Estimates, from a fitted model

Columns: ML-estimated energy gap [eV]; ML-estimated static relative permittivity; ML-estimated atomic volume [Å³ per atom]
Rb2FeGe3Se8 is 1.8, 9.5, 28.9
Cl13Cs8I9MgSn6 is 2.0, 16.4, 38.5
In0.99B0.01Sb0.04P0.96 is 1.2, 13.3, 25.4
Rb2SBr4I2 is 1.8, 8.9, 35.6
In0.82Ga0.18As0.4P0.6 is 1.2, 13.2, 25.3
NbO1.96Br0.04 is 0.61, 27.4, 12.06
Mg(YS2)2 is 3.3, 11.4, 24.2
Ba0.25Sr0.75CaAg2As2 is 0.60, 21.9, 23.4